Estimated by a model fitted to DFT

silicon, complex of interstitial Cu and interstitial Fe / ML-HSE06 / binding energy (positive if they attract) (Fermi level at mid-gap): 0.15 eV
GaP (space group F-43m), migration of interstitial Be, zinc-blende, charge 0 / ML-estimated HSE06 / migration energy: 0.87 eV
wurtzite ZnO, nearest-neighbour configuration of As occupying one O site and Cu at an interstitial site / ML-HSE06 (remark: shallow levels aren't counted) / thermodynamic +2/+1 level above the valence band: 0.55 eV
BN (space group F-43m), Nb atom at an interstitial site in the +3 charge state, zinc-blende / ML-HSE06 / migration barrier: 2.22 eV
BeO (space group P63mc), Ge migration by the interstitial mechanism, wurtzite, charge +4 / ML-estimated r2SCAN / migration barrier: 2.8 eV
wurtzite AlN, Ca in place of one Al atom paired with a K_i interstitial / ML-predicted HSE06 / association energy for Ca_Al(+1) + K_i(+1) → Ca_Al–K_i(+2): 0.06 eV
Si2N2O (space group Cmc21), C_N bound to a nearest-neighbour N vacancy in the -2 charge state, orthorhombic / ML-estimated HSE06 / long-range migration barrier: 4.61 eV
beta-Si3N4 (space group P63/m), Ba occupying one Si site with one Ta atom in place of a host Si atom as its nearest neighbour / surrogate HSE06 / binding energy of the -2 complex: 0.59 eV
monoclinic HfO2, As_O-W_Hf complex / ML-estimated HSE06 (remark: shallow levels aren't counted) / transition level above valence band (+3/+1): 1.69 eV
quartz (SiO2) (space group P3221), Se occupying one O site and the O monovacancy on neighbouring sites / surrogate HSE06 (remark: shallow levels aren't counted) / transition level for +2/0 relative to the VBM: 2.69 eV
tetragonal SrTiO3, Cl at an O site beside C on the O site / estimated HSE06 / binding energy (positive if they attract) (C_O(+4) + Cl_O(+1) → C_O–Cl_O(+5)): -0.03 eV
GeO2 (space group P42/mnm), interstitial Br atoms in the +1 charge state, rutile / surrogate r2SCAN / migration barrier: 0.74 eV
m-ZrO2, La on Zr's site next to Na on Zr's site / ML-estimated HSE06 / binding energy (positive if they attract) (La_Zr(-1) + Na_Zr(+1) → La_Zr–Na_Zr(0)): 0.88 eV
3C-SiC, one F atom in place of a host Si atom directly beside N at a site normally held by C / estimated HSE06 (remark: shallow levels aren't counted) / ε(+1/0) measured down from the conduction band edge: 1.03 eV
zinc-blende CdTe (space group F-43m), As on Te's site next to Si on Cd's site / ML-predicted HSE06 / binding energy associated with As_Te(-1) + Si_Cd(+2) → As_Te–Si_Cd(+1): 0.96 eV
β-Ga2O3, Ca in place of one Ga atom paired with interstitial Cu / ML-HSE06 / binding energy (positive if they attract) (Fermi level at mid-gap): 0.84 eV